Neural-network predictions (not simulated directly)

With ML-r²SCAN, we obtain for Ac3S4 [Cmmm] a compression modulus of 58 GPa. Calculations on Sc₂Ni₄SnSi₃ [P4̄m2, No. 115] with ML-r²SCAN yield a compression modulus of 147 GPa. With ML-r²SCAN, we obtain for Sc6GaAs2 [P-62m] a compression modulus of 84 GPa. With ML-r2SCAN+rVV10, we obtain for MnGeSe₄ [P2/m, No. 10] a compression modulus of 36 GPa. With ML-r²SCAN, we obtain for Sc17Ir6ReO36 [P1] a compression modulus of 190 GPa. Calculations on La₂Te₃ [R3̄m, No. 166] with ML-r2SCAN+rVV10 yield a compression modulus of 24 GPa. With ML-r²SCAN, we obtain for ThPd [P-4m2] a compression modulus of 102 GPa. Calculations on Ba₃Sr₃Sb₂N₂ [P6₃/mmc, No. 194] with ML-r2SCAN+rVV10 yield a compression modulus of 43 GPa. Calculations on Ca2NCl [P63/mmc] with ML-r2SCAN+rVV10 yield a compression modulus of 66 GPa. With ML-r²SCAN, we obtain for La₃Y₃BiB₇O₂₁ [P1, No. 1] a compression modulus of 124 GPa. Calculations on Y₂PtAu [Pmc2₁, No. 26] with ML-r²SCAN yield a compression modulus of 99 GPa. Calculations on SrAgTaTe₃ [P2₁/m, No. 11] with ML-r2SCAN+rVV10 yield a compression modulus of 46 GPa. Calculations on Mn₃Ti₃Sn₂O₁₆ [Cm, No. 8] with ML-r2SCAN+U yield a compression modulus of 152 GPa. Calculations on Na4PTe4·14H2O [C2] with ML-r2SCAN+rVV10 yield a compression modulus of 21 GPa. With ML-r2SCAN+rVV10, we obtain for Si₂₀H₃₆CS₆N₁₀ [P2₁/c, No. 14] a compression modulus of 13 GPa. Calculations on Mg₄RhIn₃ [P4/mmm, No. 123] with ML-r²SCAN yield a compression modulus of 58 GPa.